compound & symmetry & case & method & remark & result \\
\hline
F-43m ScPtSb(110) on Ia-3 Sc2O3(100) & - & - & ML-r2SCAN+rVV10 & this method failed a lab check & work of separation 1.5 J/m² \\
Mg0.52Si0.35La0.13OxNy glass (N/(N+O) = 0.22) & - & - & ML-r2SCAN & a learned potential made the glass & formation energy -2.6 eV/atom \\
CuHoO2 & R-3m & - & ML-r2SCAN & - & formation energy -2.6 eV/atom \\
CrSiVY & F-43m & - & ML-r2SCAN & - & plasma frequency 2.2 eV \\
struvite-type RbMgAsO4·6H2O & - & - & ML-HSE06 & - & electronic permittivity 2.3 \\
VN (100)/SrPd5 (10-10) interface & - & - & ML-r2SCAN+rVV10 & this method failed a lab check & work of separation 2.2 J/m² \\
Si0.86Ta0.14O2.07 glass & - & - & ML-r2SCAN+rVV10 & a learned potential made the glass & formation energy -3.0 eV/atom \\
dysprosium oxysulfate (Dy2O2(SO4)) & C2/c & (71-1) surface plane, from the bulk band edges & ML-r2SCAN & 4f levels left out & ionization energy 7.3 eV \\